crystalline MoVN2–HfO2 interface, interfacial oxygen 7 nm⁻² by ML-r2SCAN meta-GGA (remark: a learned potential made the glass; this method failed a lab check) -> effective work function 5.5 eV
BiSe2O5(OH) bilayer by ML-r2SCAN+rVV10 (remark: this method failed a lab check) -> ideal work of separation 0.30 J m-2
ZrPdBr(001) surface in P2_1/m by ML-r2SCAN+rVV10 -> workfunction 4.4 eV
Sc2NiPt in P4/mmm by ML-r2SCAN meta-GGA -> incompressibility 134 GPa
Ba8Mn3Os4MoO24 in R-3m by ML-r2SCAN+U -> modulus of rigidity 64 GPa
Pm-3m NdZn(111) on Pmn21 Cu3PSe4(110) by ML-r2SCAN+rVV10 with HSE06 band edges (remark: this method failed a lab check; 4f levels left out) -> electron barrier height 0.4 eV
KBaZn2(BO3)2F in Ama2 by ML-r2SCAN meta-GGA -> εs 8
Cd(0001) on a SrF2(111) substrate by ML-r2SCAN+rVV10 with HSE06 band edges -> electron barrier height 3.2 eV